Machine-learning estimates, not calculations

Compound	Functional	Remark	Work of separation [J m⁻²]
tetragonal NbBO4(100) covered by hexagonal WS2(0001)	surrogate r2SCAN+rVV10	-	0.37
monoclinic La2Si2O7(001) covered by cubic Cu(110)	surrogate r2SCAN+rVV10	this method failed a lab check: work of separation	0.89
Fm-3m Ag(100) on Pa-3 PtP2(100)	surrogate r2SCAN+rVV10	this method failed a lab check: work of separation	2.05
tetragonal Ga2AsP(100) [zincblende (110)] covered by hexagonal Tc(10-11)	surrogate r2SCAN+rVV10	this method failed a lab check: work of separation	3.01